Surrogate-model predictions

## orthorhombic Cu3Sn (100) covered by tetragonal MoO2 (101)
ML-estimated r²SCAN+rVV10 results
W_sep: 1.55 J m⁻²

## monoclinic La2Si2O7 (011) covered by rhombohedral MoS2 (0001)
ML-estimated r²SCAN+rVV10 results
W_sep: 0.32 J m⁻²

## cubic MgSe2 (100) covered by tetragonal MoSi2 (001)
ML-estimated r²SCAN+rVV10 results
remark: this method failed a lab check: work of separation
W_sep: 1.12 J m⁻²

## rhombohedral NaErS2 (10-14) covered by orthorhombic SrNbO3 (101)
ML-estimated r²SCAN+rVV10 results
remark: this method failed a lab check: work of separation
W_sep: 1.85 J m⁻²

## orthorhombic LaScO3 (100) covered by orthorhombic LaRh (010)
ML-estimated r²SCAN+rVV10 results
remark: this method failed a lab check: work of separation
W_sep: 1.06 J m⁻²

## C15 HfMo2 (111) covered by α-V3S (101)
ML-estimated r²SCAN+rVV10 results
W_sep: 4.61 J m⁻²

## CuPd(110) on W-ended W2B(001) (CuAl2 structure)
ML-estimated r²SCAN+rVV10 results
remark: this method has passed no lab check, and failed one on pairs that react
W_sep: 4.85 J m⁻²

## tetragonal La2O2Te (102) covered by cubic Ir (110)
ML-estimated r²SCAN+rVV10 results
remark: this method failed a lab check: work of separation
W_sep: 1.62 J m⁻²

## hexagonal Hf5Ge3 (10-11) covered by D0a TaNi3 (010)
ML-estimated r²SCAN+rVV10 results
W_sep: 4.29 J m⁻²

## La(111) on Ta2B(101) (CuAl2 structure)
ML-estimated r²SCAN+rVV10 results
remark: this method has passed no lab check, and failed one on pairs that react
W_sep: 3.1 J m⁻²

## fcc Pd (110) covered by B2 TiRe (110)
ML-estimated r²SCAN+rVV10 results
W_sep: 5.05 J m⁻²

## Sr (001)/Mg-terminated cubic perovskite-structured KMgF3 (001) interface
ML-estimated r²SCAN+rVV10 results
remark: this method failed a lab check: a work of adhesion's change between two substrates
W_sep: 0.35 J m⁻²

## cubic NaCl (100) covered by TiSi2 (001) [Cmcm]
ML-estimated r²SCAN+rVV10 results
remark: this method failed a lab check: work of separation
W_sep: 0.27 J m⁻²

## SnSe (100) [Pnma] covered by hexagonal TaB2 (10-12)
ML-estimated r²SCAN+rVV10 results
remark: this method failed a lab check: work of separation
W_sep: 1.73 J m⁻²

## Co (0001)/TaN-terminated TaN (0001) (ε-TaN type) interface
ML-estimated r²SCAN+rVV10 results
remark: this method has passed no lab check, and failed one on pairs that react
W_sep: 2.74 J m⁻²

## cuprite Cu2O (110) covered by tetragonal InGaAs2 (100) [zincblende (110)]
ML-estimated r²SCAN+rVV10 results
W_sep: 1.43 J m⁻²